Compound	Method	Remark	Zero-frequency dielectric constant
non-crystalline Al0.49Si0.33Hf0.18O1.481N0.183	ML-r2SCAN	a learned potential made the glass	9
non-crystalline Ge43Te26Se31 (at.%)	ML-r2SCAN	a learned potential made the glass	22
non-crystalline Ga24Ge7Se69 (at.%)	ML-r2SCAN	a learned potential made the glass	11
non-crystalline (Y2O3)0.441(Al2O3)0.36(SiO2)0.198	ML-r2SCAN	a learned potential made the glass	13
amorphous Sn60Ga22In18 oxide	ML-r2SCAN	a learned potential made the glass	14
amorphous Nb67Ga25B8 oxide	ML-r2SCAN	a learned potential made the glass	17
non-crystalline Hf0.59Si0.24Sc0.17O0.766N0.766	ML-r2SCAN	a learned potential made the glass	20
non-crystalline (ZrO2)0.713(TiO2)0.17(Al2O3)0.064(HfO2)0.053	ML-r2SCAN	a learned potential made the glass	22
non-crystalline (Al2O3)0.199(SnO2)0.384(HfO2)0.291(Ga2O3)0.126	ML-r2SCAN	a learned potential made the glass	13
non-crystalline Hf0.57Ba0.43O0.903N0.445	ML-r2SCAN	a learned potential made the glass	17
non-crystalline (Ga2O3)0.521(In2O3)0.188(MgO)0.171(ZnO)0.12	ML-r2SCAN	a learned potential made the glass	12
non-crystalline (ZrO2)0.83(Y2O3)0.123(Nb2O5)0.047	ML-r2SCAN	a learned potential made the glass	23
non-crystalline Zr0.76Al0.17Si0.07O0.766N0.766	ML-r2SCAN	a learned potential made the glass	25
amorphous Sn77In16Si7 oxide	ML-r2SCAN	a learned potential made the glass	14
non-crystalline (Bi2O3)0.536(BaO)0.4(Ta2O5)0.064	ML-r2SCAN	a learned potential made the glass	19
amorphous Fe50Ta28Al12Nb10 oxide	ML-r2SCAN	a learned potential made the glass	16
amorphous Si62La32Fe6 oxide	ML-r2SCAN	a learned potential made the glass	10
non-crystalline (Al2O3)0.613(BaO)0.387	ML-r2SCAN	a learned potential made the glass	10
non-crystalline (GeO2)0.511(TiO2)0.426(Al2O3)0.064	ML-r2SCAN	a learned potential made the glass	11
non-crystalline Si0.54Al0.46O1.64N0.086	ML-r2SCAN	a learned potential made the glass	5.8
non-crystalline (HfO2)0.662(Al2O3)0.274(TiO2)0.064	ML-r2SCAN	a learned potential made the glass	15
amorphous La38Al31Hf31 oxynitride with 47% N	ML-r2SCAN	a learned potential made the glass	21
amorphous Ga37Sn28Zn27Al8 oxide	ML-r2SCAN	a learned potential made the glass	13
non-crystalline (HfO2)0.8(ZrO2)0.17(TiO2)0.03	ML-r2SCAN	a learned potential made the glass	20
amorphous Sc63Sb37 oxide	ML-r2SCAN	a learned potential made the glass	17
non-crystalline (SiO2)0.636(B2O3)0.156(ZnO)0.208	ML-r2SCAN	a learned potential made the glass	4.8
a-Hf0.37Al0.23Sr0.2Ta0.2O1.785	ML-r2SCAN	a learned potential made the glass	15
non-crystalline (Al2O3)0.383(HfO2)0.438(La2O3)0.18	ML-r2SCAN	a learned potential made the glass	15
non-crystalline (HfO2)0.73(ZrO2)0.212(Li2O)0.058	ML-r2SCAN	a learned potential made the glass	20
non-crystalline (La2O3)0.9(Y2O3)0.1	ML-r2SCAN	a learned potential made the glass	26
amorphous Ta88Ti8Sr4 oxide	ML-r2SCAN	a learned potential made the glass	20
amorphous Fe86Ca14 oxide	ML-r2SCAN	a learned potential made the glass	15